Estimated by a model fitted to DFT

{"formula": "HfZrO4", "sg": "Pc", "case": "Ga on Hf's site next to Re on Zr's site, an ordered alloy", "xc": "estimated HSE06 hybrid DFT", "E_bind (energy cost of separating the pair) for (Ga_Hf–Re_Zr)[2-] from Ga_Hf[1-] + Re_Zr[1-] [eV]": 0.01}
{"formula": "Si3N4", "sg": "P6_3/m, hexagonal", "case": "interstitial He (He_i) diffusion, β-phase, q=+2", "xc": "surrogate r2SCAN meta-GGA", "migration barrier [eV]": 0.27}
{"formula": "TiC", "sg": "Fm-3m, cubic", "case": "V_C-mediated Na_C diffusion, rock-salt", "xc": "ML-estimated r2SCAN meta-GGA", "migration barrier [eV]": 4.75}
{"formula": "m-HfO2", "case": "Li_i–N_i complex", "xc": "surrogate HSE06 hybrid DFT", "remark": "shallow levels aren't counted", "ε(0/2+) − Ev [eV]": 2.24}
{"formula": "4H-SiC", "case": "Bi_Si–Se_C complex", "xc": "ML-predicted HSE06 hybrid DFT", "remark": "shallow levels aren't counted", "ε(1+/3+) − Ev [eV]": 1.15}
{"formula": "Al2O3", "sg": "C2/m", "case": "Bi migration by the interstitial mechanism, θ-phase, charge +3", "xc": "ML-predicted HSE06 hybrid DFT", "migration barrier [eV]": 1.51}
{"formula": "ZrO2", "sg": "P4_2/nmc, tetragonal", "case": "interstitial Pd (Pd_i) diffusion, tetragonal, q=0", "xc": "ML-estimated r2SCAN meta-GGA", "migration barrier [eV]": 1.35}
{"formula": "alpha-quartz SiO2", "sg": "P3221", "case": "Ag on Si's site next to interstitial O", "xc": "ML-predicted HSE06 hybrid DFT", "E_bind (energy cost of separating the pair) for (Ag_Si–O_i)[5-] from Ag_Si[3-] + O_i[2-] [eV]": -2.51}
{"formula": "α-GaN", "case": "B_Ga–Sr_Ga complex", "xc": "ML-predicted HSE06 hybrid DFT", "remark": "shallow levels aren't counted", "Ec − ε(0/1+) [eV]": 2.9}
{"formula": "diamond cubic Si", "sg": "Fd-3m", "case": "interstitial Cr next to interstitial F", "xc": "ML-HSE06 hybrid DFT", "E_bind (energy cost of separating the pair) for EF at midgap [eV]": 0.59}
{"formula": "C", "sg": "Fd-3m", "case": "Ag on C's site next to B on C's site", "xc": "ML-HSE06 hybrid DFT", "remark": "shallow levels aren't counted", "Ec − ε(1-/0) [eV]": 3.04}
{"formula": "zinc-blende GaSb", "sg": "F-43m, cubic", "case": "Cd_Ga–Zn_Ga complex", "xc": "ML-estimated HSE06 hybrid DFT", "remark": "shallow levels aren't counted", "ε(2-/1-) − Ev [eV]": 0.2}
{"formula": "sinoite (Si2N2O)", "case": "F_O–Mo_Si complex", "xc": "ML-estimated HSE06 hybrid DFT", "E_bind (energy cost of separating the pair) for (F_O–Mo_Si)[3-] from F_O[1-] + Mo_Si[2-] [eV]": 0.28}
{"formula": "tetragonal TiSrO3", "sg": "I4/mcm, tetragonal", "case": "Ga_Ti–P_Sr complex", "xc": "ML-estimated HSE06 hybrid DFT", "remark": "shallow levels aren't counted", "ε(2+/3+) − Ev [eV]": 0.28}
{"formula": "w-AlN", "case": "complex formed by Cl in an interstitial position and vanadium in an interstitial position", "xc": "surrogate HSE06 hybrid DFT", "remark": "shallow levels aren't counted", "ε(1+/2+) − Ev [eV]": 2.48}
{"formula": "GeO2", "sg": "P3_121, trigonal", "case": "interstitial Cu (Cu_i) diffusion, α-quartz, q=0", "xc": "ML-predicted r2SCAN meta-GGA", "migration barrier [eV]": 0.28}
{"formula": "2H-MoS2", "sg": "P63/mmc", "case": "vacancy of S next to interstitial N", "xc": "estimated HSE06 hybrid DFT", "remark": "shallow levels aren't counted", "ε(0/1+) − Ev [eV]": 0.27}
{"formula": "zinc-blende SiGe", "sg": "F-43m", "case": "As on Si's site next to Ca on Ge's site, an ordered alloy", "xc": "ML-predicted HSE06 hybrid DFT", "E_bind (energy cost of separating the pair) for (As_Si–Ca_Ge)[0] from As_Si[1+] + Ca_Ge[1-] [eV]": 1}